| Formula | Functional | Remark | Result |
|---|---|---|---|
| ZnxCd1−xSe (x = 0.4375)/Hg0.1875Cd0.125Mg0.6875Se heterojunction, coherently strained to (001)-oriented Hg0.25Mg0.75Se | ML-HSE06+SOC | this method failed a lab check | conduction-band edge of Hg0.1875Cd0.125Mg0.6875Se above that of Zn0.4375Cd0.5625Se 0.2 eV |
| GaAs1−xPx (x = 0.9375)/InxGa1−xP (x = 0.5) heterojunction, coherently strained to (110)-oriented GaAs | ML-HSE06+SOC | this method failed a lab check | conduction-band edge of In0.5Ga0.5P above that of GaAs0.0625P0.9375 0.0 eV |
| In0.1875Al0.75Ga0.0625As0.1875P0.8125/AlAs heterojunction, coherently strained to (001)-oriented MgS | ML-HSE06+SOC | this method failed a lab check | conduction-band edge of AlAs above that of In0.1875Al0.75Ga0.0625As0.1875P0.8125 0.1 eV |
| InxAl1−xAs (x = 0.75)/AlxGa1−xSb (x = 0.875) heterojunction, coherently strained to (001)-oriented InAs | ML-HSE06+SOC | this method failed a lab check | conduction-band edge of Al0.875Ga0.125Sb above that of In0.75Al0.25As 1.1 eV |
| AlP1−xSbx (x = 0.8125)/InxGa1−xSb (x = 0.0625) heterojunction, coherently strained to (110)-oriented GaSb | ML-HSE06+SOC | this method failed a lab check | conduction-band edge of In0.0625Ga0.9375Sb above that of AlP0.1875Sb0.8125 -0.3 eV |
| Si1−xGex (x = 0.1875)/Si1−xSnx (x = 0.03125) heterojunction, coherently strained to (001)-oriented In0.25Al0.75As | ML-HSE06+SOC | this method failed a lab check | conduction-band edge of Si0.96875Sn0.03125 above that of Si0.8125Ge0.1875 0.0 eV |
| In0.625Al0.0625Ga0.3125P/Si1−xGex (x = 0.65625) heterojunction, coherently strained to (001)-oriented Si0.5Ge0.5 | ML-HSE06+SOC | this method failed a lab check | conduction-band edge of Si0.34375Ge0.65625 above that of In0.625Al0.0625Ga0.3125P -0.1 eV |
| InP/AlAs0.125Sb0.875 on In0.55Ga0.45As(001) | ML-HSE06+SOC | this method failed a lab check | conduction-band edge of AlAs0.125Sb0.875 above that of InP 0.6 eV |
| In0.3125Ga0.6875As0.3125Sb0.6875/InAs heterojunction, coherently strained to (110)-oriented Cd0.875Mg0.125Se | ML-HSE06+SOC | this method failed a lab check | conduction-band edge of InAs above that of In0.3125Ga0.6875As0.3125Sb0.6875 -0.5 eV |
| Si0.53125Ge0.46875/Si0.46875Ge0.46875Sn0.0625 on Ge(001) | ML-HSE06+SOC | this method failed a lab check | conduction-band edge of Si0.46875Ge0.46875Sn0.0625 above that of Si0.53125Ge0.46875 0.2 eV |
| AlxGa1−xSb (x = 0.25)/AlSb heterojunction, coherently strained to (001)-oriented In0.0625Ga0.9375Sb | ML-HSE06+SOC | this method failed a lab check | conduction-band edge of AlSb above that of Al0.25Ga0.75Sb 0.3 eV |
| Zn0.8125Mg0.1875S0.0625Se0.9375/GaAs on InP(001) | ML-HSE06+SOC | this method failed a lab check | conduction-band edge of GaAs above that of Zn0.8125Mg0.1875S0.0625Se0.9375 -0.4 eV |
| Si1−xGex (x = 0.1875)/Si0.65625Ge0.25Sn0.09375 heterojunction, coherently strained to (110)-oriented Si | ML-HSE06+SOC | this method failed a lab check | conduction-band edge of Si0.65625Ge0.25Sn0.09375 above that of Si0.8125Ge0.1875 -0.2 eV |
| Ge0.875Sn0.125/Si0.65625Ge0.34375 on Si(001) | ML-HSE06+SOC | this method failed a lab check | conduction-band edge of Si0.65625Ge0.34375 above that of Ge0.875Sn0.125 -0.1 eV |
| InxGa1−xN (x = 0.1875)/In0.125Al0.625Ga0.25N heterojunction, coherently strained to (0001)-oriented AlN | ML-HSE06+SOC | this method failed a lab check | conduction-band edge of In0.125Al0.625Ga0.25N above that of In0.1875Ga0.8125N 0.8 eV |
| GaAs1−xSbx (x = 0.5)/GaSb heterojunction, coherently strained to (001)-oriented InAs | ML-HSE06+SOC | this method failed a lab check | conduction-band edge of GaSb above that of GaAs0.5Sb0.5 0.4 eV |
| InP/ZnSe1−xTex (x = 0.5) heterojunction, coherently strained to (001)-oriented ZnSe | ML-HSE06+SOC | this method failed a lab check | conduction-band edge of ZnSe0.5Te0.5 above that of InP 0.7 eV |
| InAs1−xPx (x = 0.8125)/In0.4375Al0.5Ga0.0625As0.6875P0.3125 heterojunction, coherently strained to (001)-oriented InP | ML-HSE06+SOC | this method failed a lab check | conduction-band edge of In0.4375Al0.5Ga0.0625As0.6875P0.3125 above that of InAs0.1875P0.8125 0.4 eV |
| Si0.15625Ge0.84375/Si0.03125Ge0.96875 on InP(110) | ML-HSE06+SOC | this method failed a lab check | conduction-band edge of Si0.03125Ge0.96875 above that of Si0.15625Ge0.84375 0.0 eV |
| Al0.875Ga0.125As0.9375Sb0.0625/GaAs1−xSbx (x = 0.125) heterojunction, coherently strained to (110)-oriented GaP | ML-HSE06+SOC | this method failed a lab check | conduction-band edge of GaAs0.875Sb0.125 above that of Al0.875Ga0.125As0.9375Sb0.0625 0.3 eV |
| GaN/Cd0.125Zn0.875O on GaN(0001) | ML-HSE06+SOC | this method failed a lab check | conduction-band edge of Cd0.125Zn0.875O above that of GaN -0.7 eV |
| AlAs/In0.5625Ga0.4375P on Al0.9375Ga0.0625As(001) | ML-HSE06+SOC | this method failed a lab check | conduction-band edge of In0.5625Ga0.4375P above that of AlAs 0.0 eV |
| InxAl1−xSb (x = 0.125)/In0.6875Ga0.3125As0.6875P0.3125 heterojunction, coherently strained to (001)-oriented InP | ML-HSE06+SOC | this method failed a lab check | conduction-band edge of In0.6875Ga0.3125As0.6875P0.3125 above that of In0.125Al0.875Sb -0.8 eV |
| Ge/AlAs1−xPx (x = 0.4375) heterojunction, coherently strained to (001)-oriented Si | ML-HSE06+SOC | this method failed a lab check | conduction-band edge of AlAs0.5625P0.4375 above that of Ge -0.4 eV |
| GaAs1−xPx (x = 0.1875)/In0.0625Al0.625Ga0.3125As heterojunction, coherently strained to (001)-oriented GaAs | ML-HSE06+SOC | this method failed a lab check | conduction-band edge of In0.0625Al0.625Ga0.3125As above that of GaAs0.8125P0.1875 0.2 eV |
| InxAl1−xP (x = 0.3125)/InxAl1−xAs (x = 0.5) heterojunction, coherently strained to (001)-oriented InP | ML-HSE06+SOC | this method failed a lab check | conduction-band edge of In0.5Al0.5As above that of In0.3125Al0.6875P 0.0 eV |
| In0.1875Al0.75Ga0.0625As0.1875P0.8125/Ge heterojunction, coherently strained to (001)-oriented Ge0.9Sn0.1 | ML-HSE06+SOC | this method failed a lab check | conduction-band edge of Ge above that of In0.1875Al0.75Ga0.0625As0.1875P0.8125 0.0 eV |
| Ge/InxGa1−xP (x = 0.6875) heterojunction, coherently strained to (001)-oriented GaAs0.6875Sb0.3125 | ML-HSE06+SOC | this method failed a lab check | conduction-band edge of In0.6875Ga0.3125P above that of Ge 0.2 eV |
| Zn0.5Mg0.5Se0.5Te0.5/InxGa1−xAs (x = 0.8125) heterojunction, coherently strained to (110)-oriented InP | ML-HSE06+SOC | this method failed a lab check | conduction-band edge of In0.8125Ga0.1875As above that of Zn0.5Mg0.5Se0.5Te0.5 -1.2 eV |
| Si0.5Ge0.5/Ge0.9375Sn0.0625 on Si0.5Ge0.5(001) | ML-HSE06+SOC | this method failed a lab check | conduction-band edge of Ge0.9375Sn0.0625 above that of Si0.5Ge0.5 0.2 eV |
| ZnxCd1−xSe (x = 0.4375)/InxAl1−xAs (x = 0.5625) heterojunction, coherently strained to (110)-oriented Ge | ML-HSE06+SOC | this method failed a lab check | conduction-band edge of In0.5625Al0.4375As above that of Zn0.4375Cd0.5625Se 0.3 eV |
| AlAs/Al0.125Ga0.875As on InP(001) | ML-HSE06+SOC | this method failed a lab check | conduction-band edge of Al0.125Ga0.875As above that of AlAs -0.3 eV |